crystal & symmetry & method & lowest principal unscreened plasma frequency [eV] \\
\hline
NbIr2Zn & I4/mmm & ML-r²SCAN & 2.79 \\
SrCo$_{6}$Ge$_{6}$ & P6/mmm, hexagonal & ML-r²SCAN & 1.86 \\
Er$_{3}$Co$_{7}$Si$_{4}$ & C2/m, monoclinic & ML-r²SCAN & 1.67 \\
MnPd$_{6}$Pt$_{5}$ & Cmmm, orthorhombic & ML-r²SCAN & 4.67 \\
KTa$_{7}$Nb$_{2}$C$_{9}$ & P4/mmm, tetragonal & ML-r²SCAN & 1.48 \\
Ta16Ti7VGa2C14 & P-42m & ML-r²SCAN & 1.87 \\
SmCuCd & P$\bar{6}$2m, hexagonal & ML-r²SCAN & 3.33 \\
Ca$_{3}$Cu$_{8}$Ag & R3m, rhombohedral & ML-r²SCAN & 3.91 \\
ZrMn$_{6}$Ge$_{6}$ & P6/mmm, hexagonal & ML-r²SCAN & 1.64 \\
Ba3CaRh8 & R3m & ML-r²SCAN & 3.40 \\
CuRh$_{4}$Zn$_{2}$As & P4/mmm, tetragonal & ML-r²SCAN & 4.73 \\
Mg$_{2}$B$_{2}$Al & C2/c, monoclinic & ML-r²SCAN & 3.56 \\
Ag$_{5}$Cu$_{6}$In & Pna2$_{1}$, orthorhombic & ML-r²SCAN & 7.14 \\
Mg$_{2}$Ir & I4/mmm, tetragonal & ML-r²SCAN & 4.88 \\
Tb2Fe2Al & Immm & ML-r²SCAN & 2.02 \\
Ti$_{8}$WBi$_{2}$ & C2/m, monoclinic & ML-r²SCAN & 1.21 \\